# ML estimates for materials that may not exist

## Cu5SrAs3 [Cmcm], (021) surface plane
ML-r²SCAN results
work function: 4.2 eV

## Al2NbZr2 [P4/mbm], (001) surface plane
ML-r²SCAN results
work function: 3.8 eV

## W2Sr2N5 [C2/m], (100) surface plane
ML-r²SCAN results
work function: 2.1 eV

## Ru2HfLa [P4/mmm], (100) surface plane
ML-r²SCAN results
work function: 3.1 eV

## Fe5Ta [P-3m1], (11-20) surface
ML-r²SCAN results
work function: 4.8 eV

## AlIrMn [P63/mmc], (10-13) surface plane
ML-r²SCAN results
work function: 4.3 eV

## GaFe6Si [R-3m], (11-20) surface plane
ML-r²SCAN results
work function: 4.7 eV

## VHfAs [Pnma], (112) surface plane
ML-r²SCAN results
work function: 4.0 eV

## Ir3NiCu3Li [R32], (12-32) surface plane
ML-r²SCAN results
work function: 4.5 eV

## Al7Pd3 [Im-3m], (111) surface plane
ML-r²SCAN results
work function: 4.2 eV

## Zr2O [Pnnm], (110) surface plane
ML-r²SCAN results
work function: 3.3 eV

## Pd2Cu5 [C2/c], (110) surface
ML-r²SCAN+rVV10 results
work function: 4.7 eV

## Li2BaAg [Pnna], (111) surface
ML-r²SCAN results
work function: 2.5 eV

## Mo4Hf9B [P63/mmc], (10-12) surface plane
ML-r²SCAN results
work function: 3.6 eV

## Ni3Ga2CrYDy2 [I4mm], (103) surface plane
ML-GGA-PBEsol results
work function: 3.6 eV

## Bi2InCdCs [P21/m], (001) surface plane
ML-r²SCAN+rVV10 results
work function: 1.8 eV